hexagonal Cu₆ZnAg (P-6m2) | ML-DFT-r2SCAN | maximum plasma frequency: 8.52 eV
orthorhombic ScZrPd₂ (Cmcm) | ML-DFT-r2SCAN | maximum plasma frequency: 4.61 eV
tetragonal NTi₂B₂ (I4/mmm) | ML-DFT-r2SCAN | maximum plasma frequency: 5.27 eV
monoclinic La₄As₂TeSe (P2/m) | ML-r2SCAN+rVV10 | maximum plasma frequency: 3.82 eV
triclinic Y₅Ni₂Rh (P-1) | ML-DFT-r2SCAN | maximum plasma frequency: 2.41 eV
SrCuMoSn2 (P4/nmm) | ML-DFT-r2SCAN | maximum plasma frequency: 3.95 eV
rhombohedral SrNb₂Co₉ (R-3m) | ML-DFT-r2SCAN | maximum plasma frequency: 2.81 eV
tetragonal Sc₃In₂ (P4/mbm) | ML-DFT-r2SCAN | maximum plasma frequency: 3.62 eV
Sc3Al3Ni2 (Pnma) | ML-DFT-r2SCAN | maximum plasma frequency: 3.49 eV
monoclinic ScIn₃Pt (C2/m) | ML-DFT-r2SCAN | maximum plasma frequency: 4.89 eV
Mg5CBi2 (Pnma) | ML-DFT-r2SCAN | maximum plasma frequency: 2.10 eV
orthorhombic Sc₂Al₅Sn (Pban) | ML-DFT-r2SCAN | maximum plasma frequency: 5.19 eV